Estimated by a model fitted to DFT

crystal	space group	system	theory	result
silicon	-	C_i defect and a single Mn interstitial side by side	surrogate HSE06	pair binding energy (C_i(0) + Mn_i(+1) → C_i–Mn_i(+1)) 2.13 eV
monoclinic ZrO2	-	Ag on Zr's site next to Cl on O's site	ML-predicted HSE06	binding energy (attraction positive) for Ag_Zr(-2) + Cl_O(+1) → Ag_Zr–Cl_O(-1) 1.67 eV
monoclinic Ga2O3	-	nearest-neighbour configuration of Al on the Ga sublattice and Sr on the Ga sublattice	ML-HSE06	pair binding energy (Al_Ga(0) + Sr_Ga(+1) → Al_Ga–Sr_Ga(+1)) 0.17 eV
monoclinic HfO2	-	V_O-Cu_i complex	ML-estimated HSE06	binding energy (positive if they attract) (v_O(-1) + Cu_i(-1) → v_O–Cu_i(-2)) 1.42 eV
wurtzite AlN	-	complex of Si at an Al site and Zn replacing an Al atom	estimated HSE06	binding energy of the +1 complex 0.16 eV
4H-SiC	-	Sn on C's site next to Sn on Si's site	surrogate HSE06	binding energy (positive if they attract) (Fermi level at the valence band's top) -0.11 eV
wurtzite GaN	P63mc	Ag_Ga-Ge_Ga complex	estimated HSE06	binding energy of the 0 complex 0.63 eV
zircon-type HfSiO4	-	V_Hf vacancy beside the Hf vacancy	surrogate HSE06	neutral-state association energy 1.8 eV
C	Fd-3m	As on C's site next to Sb on C's site	ML-estimated HSE06	energy gain upon As_C(+1) + Sb_C(+1) → As_C–Sb_C(+2) -3.7 eV
bixbyite Y2O3	-	Na substituting for Y adjacent to Al occupying one Y site	ML-predicted HSE06	binding energy for E_F pinned at mid-gap 0.26 eV
zinc-blende GaP	-	In on Ga's site next to a vacancy of P	ML-HSE06	binding energy (attraction positive) for In_Ga(0) + v_P(+1) → In_Ga–v_P(+1) 0.67 eV
Hf0.5Zr0.5O2 in hafnia's polar orthorhombic form, with Hf and Zr in alternate (001) planes	-	first-neighbour pair formed by one K atom in place of a host Zr atom and Al substituting for Zr	ML-predicted HSE06	binding energy for E_F pinned at the host's own trapped hole's level 0.74 eV